Calculated results with some random noise added

Calculations on the Hf_Ge-Hf_Ge complex in quartz-type GeO2 with approximate HSE06 yield a pair binding energy at total charge +1 of 0.14 eV. Calculations on silicon in place of one hafnium atom next to substitutional silicon on the hafnium sublattice in hafnon, HfSiO4 with approximate HSE06 (remark: Si_Hf–Si_Hf(+4) may not be converged; the host may rearrange around Si_Hf(+2)) yield an energy released by the reaction Si_Hf(+2) + Si_Hf(+2) → Si_Hf–Si_Hf(+4) of 1.28 eV. Calculations on the Ga_Zn-H_i complex in crystalline InGaZnO4, with Ga and Zn ordered in rows with approximate HSE06 yield a pair binding energy (Ga_Zn(+1) + H_i(+1) → Ga_Zn–H_i(+2)) of -0.26 eV. With approximate HSE06, we obtain for one F atom in place of a host O atom adjacent to a single Ba atom replacing Hf in monoclinic HfO2 a binding energy (attraction positive) for Ba_Hf(-2) + F_O(-1) → Ba_Hf–F_O(-3) of 1.33 eV. Calculations on a single O atom replacing N paired with the O_N substitutional defect at nearest-neighbour distance in wurtzite GaN (P63mc) with approximate HSE06 yield a fixed-charge binding energy (q = +2) of -0.67 eV. With approximate HSE06, we obtain for N replacing an O atom beside substitutional C on the O sublattice in Hf0.5Zr0.5O2 in hafnia's polar orthorhombic form, with Hf and Zr in alternate (001) planes (remark: a level of C_O–N_O may be missing) a binding energy (positive if they attract) (C_O(+2) + N_O(-1) → C_O–N_O(+1)) of 2.46 eV. Calculations on Na on the Sr site paired with Na substituting for Sr in tetragonal SrTiO3 (I4/mcm) with approximate HSE06 (remark: sensitive to the host's soft mode; the perfect host can distort, which the reference lacks) yield a complex binding energy for total charge -2 of -0.49 eV. Calculations on the Al_Si-Si_N complex in beta-Si3N4 (P63/m) with approximate HSE06 (remark: Al_Si–Si_N(+4) may not be converged) yield a binding energy associated with Al_Si(0) + Si_N(+2) + 2 h⁺ → Al_Si–Si_N(+4) of 3.64 eV. Calculations on nitrogen on the oxygen site beside carbon in place of one aluminum atom in α-Al2O3 with approximate HSE06 yield a binding energy (positive if they attract) (C_Al(+1) + N_O(-1) → C_Al–N_O(0)) of 3.17 eV. Calculations on Mg on the Ga sublattice with the Mg-on-Ga substitution as its nearest neighbour in monoclinic Ga2O3 with approximate HSE06 yield a complex binding energy for total charge 0 of -0.23 eV. With approximate HSE06, we obtain for a complex of one N atom in place of a host S atom and W occupying one Mo site at nearest-neighbour separation in molybdenite (MoS2) (P63/mmc) a binding energy (positive if they attract) (N_S(0) + W_Mo(0) → N_S–W_Mo(0)) of 0.46 eV. Calculations on Mg on B's site next to interstitial H in BN (F-43m) with approximate HSE06 yield a reaction energy gain for Mg_B(-1) + H_i(-1) → Mg_B–H_i(-2) of 0.09 eV. Calculations on interstitial H next to interstitial H in diamond with approximate HSE06 yield a binding energy (positive if they attract) (H_i(0) + H_i(0) → H_i–H_i(0)) of 2.5 eV. With approximate HSE06, we obtain for a V_Si vacancy beside nitrogen in place of one silicon atom in diamond cubic Si a binding energy when E_F lies at the valence band's top of 1.64 eV. Calculations on Y at an Al site next to an Y atom occupying an Al site in 2H-AlN with approximate HSE06 yield a binding energy (positive if they attract) (Y_Al(0) + Y_Al(+1) → Y_Al–Y_Al(+1)) of -0.37 eV. Calculations on a nearest-neighbor pair of a F atom at an interstitial site and an Al_Si substitution in 4H-SiC with approximate HSE06 yield a pair binding energy (Al_Si(-1) + F_i(-1) → Al_Si–F_i(-2)) of -0.05 eV.